Estimates for ideal, clean interfaces

compound & theory & remark & work of separation [J/m²] \\
\hline
Zr2Ni(211) (I4/mcm) deposited on CrB(010) (Cmcm) & ML-r2SCAN+rVV10 & - & 5.14 \\
I41md NbAs(103) on Fm-3m NaBr(100) & ML-r2SCAN+rVV10 & this method failed a lab check: work of separation & 0.33 \\
ScSe(100) (Fm-3m) deposited on YB2(11-20) (P6/mmm) & ML-r2SCAN+rVV10 & - & 2.07 \\
MoP(10-10) (P-6m2) deposited on MgB2(10-11) (P6/mmm) & ML-r2SCAN+rVV10 & - & 2.23 \\
Cs2PbCl6(110) (Fm-3m) deposited on PbSe(110) (Fm-3m) & ML-r2SCAN+rVV10 & - & 0.68 \\
TmAu(110) (Pm-3m) deposited on Bi12GeO20(100) (I23) & ML-r2SCAN+rVV10 & this method failed a lab check: work of separation & 2.36 \\
Fm-3m Ag(100) on Pm-3m ScAl3(111) & ML-r2SCAN+rVV10 & - & 2.23 \\
NdSe(100) (Fm-3m) deposited on PdGe(111) (Pnma) & ML-r2SCAN+rVV10 & - & 1.83 \\
Zn(0001) coating on CuAl2-type Ni2B(101) & ML-r2SCAN+rVV10 & this method has passed no lab check, and failed one on pairs that react & 3.11 \\
CrB(111) (Cmcm) deposited on BaAgSb(10-10) (P6_3/mmc) & ML-r2SCAN+rVV10 & this method failed a lab check: work of separation & 1.39 \\
Mo(110) coating on rutile-type ZnF2(110) & ML-r2SCAN+rVV10 & this method failed a lab check: a work of adhesion's change between two substrates & 1.04 \\
K(110) on AlF3(11−20) (rhombohedral trifluoride structure) & ML-r2SCAN+rVV10 & this method failed a lab check: a work of adhesion's change between two substrates & 0.58 \\
SrMg(111) (Pm-3m) deposited on Mo3Si(100) (Pm-3n) & ML-r2SCAN+rVV10 & - & 2.41 \\
Ce(001) on BaO(110) (rock salt structure) & ML-r2SCAN+rVV10 & this method failed a lab check: a work of adhesion's change between two substrates & 1.6 \\
Fm-3m Pt(110) on Fm-3m Fe3Al(110) & ML-r2SCAN+rVV10 & - & 5.41 \\
C2/m Nb6C5(11-1) on P63/mmc Os(10-10) & ML-r2SCAN+rVV10 & - & 4.38 \\
CoGa(110) (Pm-3m) deposited on Bi2SiO5(100) (Cmc2_1) & ML-r2SCAN+rVV10 & this method failed a lab check: work of separation & 1.23 \\
Zr(0001) coating on orthorhombic perovskite-type CaTiO3(100) & ML-r2SCAN+rVV10 & this method failed a lab check: a work of adhesion's change between two substrates & 2.37 \\
P-6m2 MoP(0001) on F-43m LiAlSi(110) & ML-r2SCAN+rVV10 & this method failed a lab check: work of separation & 3.44 \\
Pnma BaCO3(101) on F-43m ZnS(100) & ML-r2SCAN+rVV10 & - & 0.75 \\
Nd2O3(01-11) (P-3m1) deposited on SnS(100) (Pnma) & ML-r2SCAN+rVV10 & - & 0.57 \\
Cmcm YGe3(010) on Fd-3m ZnCr2O4(100) & ML-r2SCAN+rVV10 & this method failed a lab check: work of separation & 3.08 \\
Gd2BiO2(101) (I4/mmm) deposited on TiGa3(112) (I4/mmm) & ML-r2SCAN+rVV10 & - & 1.36 \\
Hf(0001) coating on TiAl-terminated antiperovskite-type Ti3AlC(111) & ML-r2SCAN+rVV10 & this method has passed no lab check, and failed one on pairs that react & 3.88 \\
TaN(100) (Fm-3m) deposited on MnAs(10-11) (P6_3/mmc) & ML-r2SCAN+rVV10 & - & 1.82 \\
TaP(101) (I4_1md) deposited on CsCuO(110) (Cmcm) & ML-r2SCAN+rVV10 & this method failed a lab check: work of separation & 0.75 \\
Ho(10-10) (P6_3/mmc) deposited on ScSi(010) (Cmcm) & ML-r2SCAN+rVV10 & - & 2.14 \\
P6/mmm SrPd5(11-21) on Pbcn Mo2C(010) & ML-r2SCAN+rVV10 & - & 3.72 \\
Ca3Ti2O7(100) (Cmc2_1) deposited on BaMg2As2(0001) (P-3m1) & ML-r2SCAN+rVV10 & - & 1.37 \\
Cu3Al(001) (Pmmn) deposited on PdGe(101) (Pnma) & ML-r2SCAN+rVV10 & - & 2.71 \\
Tl(10-10) (P6_3/mmc) deposited on Mn2Au(001) (I4/mmm) & ML-r2SCAN+rVV10 & - & 1.79 \\
Pm-3m VIr3(111) on C2/m Lu2Si2O7(110) & ML-r2SCAN+rVV10 & this method failed a lab check: work of separation & 1.32 \\